{"formula": "triclinic Ca2Bi2O5", "sg": "P-1, triclinic", "case": "F interstitial", "xc": "ML-r2SCAN, against HSE06's band edges", "defect's deepest level, from the nearer band edge [eV]": 1.17}
{"formula": "Ba3ScBi3", "sg": "Cmce", "case": "Pt on Sc's site", "xc": "ML-r2SCAN+rVV10, against HSE06's band edges", "defect's deepest level, from the nearer band edge [eV]": 0.459}
{"formula": "tetragonal AgCd2AlS4", "sg": "I-42m, tetragonal", "case": "Co interstitial", "xc": "ML-r2SCAN, against HSE06's band edges", "defect's deepest level, from the nearer band edge [eV]": 0.81}
{"formula": "Cu2ZnGeS4", "sg": "I-42m", "case": "Bi on Cu's site", "xc": "ML-r2SCAN, against HSE06's band edges", "defect's deepest level, from the nearer band edge [eV]": 0.64}
{"formula": "fergusonite gadolinium orthoniobate", "case": "Ru replacing Nb", "xc": "ML-r2SCAN, against HSE06's band edges", "defect's deepest level, from the nearer band edge [eV]": 2.35}
{"formula": "orthorhombic scandium sesquiselenide", "sg": "Fddd, orthorhombic", "case": "As replacing Se", "xc": "ML-r2SCAN, against HSE06's band edges", "defect's deepest level, from the nearer band edge [eV]": 0.431}
{"formula": "tetragonal MgCdSn2P4", "sg": "I-4, tetragonal", "case": "Al replacing Sn", "xc": "ML-r2SCAN, against HSE06's band edges", "defect's deepest level, from the nearer band edge [eV]": 0.181}
{"formula": "tetragonal InGaAs2", "sg": "P-4m2, tetragonal", "case": "Co replacing Ga", "xc": "ML-r2SCAN+rVV10, against HSE06's band edges", "defect's deepest level, from the nearer band edge [eV]": 0.155}
{"formula": "orthorhombic indium(II) sulfide", "sg": "Pnnm, orthorhombic", "case": "Pt replacing In", "xc": "ML-r2SCAN, against HSE06's band edges", "defect's deepest level, from the nearer band edge [eV]": 1.01}
{"formula": "orthorhombic strontium sulphide", "sg": "Cmcm, orthorhombic", "case": "Cu interstitial", "xc": "ML-r2SCAN+rVV10, against HSE06's band edges", "defect's deepest level, from the nearer band edge [eV]": 0.63}
{"formula": "monoclinic CuHg2Be2GaTe6", "sg": "P2_1, monoclinic", "case": "H interstitial", "xc": "ML-r2SCAN+rVV10, against HSE06's band edges", "defect's deepest level, from the nearer band edge [eV]": 0.52}
{"formula": "monoclinic silicon(IV) sulfide", "sg": "P2_1/c, monoclinic", "case": "Cu replacing Si", "xc": "ML-r2SCAN+rVV10, against HSE06's band edges", "defect's deepest level, from the nearer band edge [eV]": 1.71}
{"formula": "monoclinic InGa3Sb4", "sg": "Cm, monoclinic", "case": "Mn replacing Ga", "xc": "ML-r2SCAN, against HSE06's band edges", "defect's deepest level, from the nearer band edge [eV]": 0.121}
{"formula": "Hf3GeO8", "sg": "I-42m", "case": "interstitial As", "xc": "ML-r2SCAN, against HSE06's band edges", "defect's deepest level, from the nearer band edge [eV]": 2.93}
{"formula": "orthorhombic beryllium silicon nitride", "sg": "Pna2_1, orthorhombic", "case": "B replacing Si", "xc": "ML-r2SCAN, against HSE06's band edges", "defect's deepest level, from the nearer band edge [eV]": 1.23}
{"formula": "Ba3SrHf4O12", "sg": "I4mm", "case": "Al on Hf's site", "xc": "ML-r2SCAN, against HSE06's band edges", "defect's deepest level, from the nearer band edge [eV]": 0.84}
{"formula": "orthorhombic AgHg2BS4", "sg": "Pmn2_1, orthorhombic", "case": "Co replacing B", "xc": "ML-r2SCAN, against HSE06's band edges", "defect's deepest level, from the nearer band edge [eV]": 0.67}
{"formula": "rhombohedral bismuth indate", "sg": "R3c, rhombohedral", "case": "Ti replacing In", "xc": "ML-r2SCAN, against HSE06's band edges", "defect's deepest level, from the nearer band edge [eV]": 1.08}
{"formula": "Gd3AlO6", "sg": "Cmc21", "case": "interstitial H", "xc": "ML-r2SCAN, against HSE06's band edges", "defect's deepest level, from the nearer band edge [eV]": 2.35}
{"formula": "monoclinic LaV3O9", "sg": "P2_1/m, monoclinic", "case": "Ba replacing La", "xc": "ML-r2SCAN, against HSE06's band edges", "defect's deepest level, from the nearer band edge [eV]": 1.08}
{"formula": "orthorhombic dibarium germanate", "sg": "Imma, orthorhombic", "case": "Ba self-interstitial", "xc": "ML-r2SCAN, against HSE06's band edges", "defect's deepest level, from the nearer band edge [eV]": 1.41}
{"formula": "CaTiO3", "sg": "Pnma", "case": "In on Ti's site", "xc": "ML-r2SCAN, against HSE06's band edges", "defect's deepest level, from the nearer band edge [eV]": 0.53}
{"formula": "SrCa2Sn3Se6", "sg": "P-3m1", "case": "interstitial Al", "xc": "ML-r2SCAN, against HSE06's band edges", "defect's deepest level, from the nearer band edge [eV]": 0.428}
{"formula": "rhombohedral calcium metagermanate", "sg": "R-3, rhombohedral", "case": "H interstitial", "xc": "ML-r2SCAN, against HSE06's band edges", "defect's deepest level, from the nearer band edge [eV]": 1.06}